Properties predicted by machine learning for known or invented materials (not calculations).

* ZnSnAsP (I212121), Pd on Zn's site, in the growth that favours it most: ML-r²SCAN with HSE06 band edges (remark: further charges may be stable) defect formation energy at mid-gap 1.6 eV